1. Mg3Tb4Te7 [C2/m]: ML-r2SCAN shear modulus G 28.5 GPa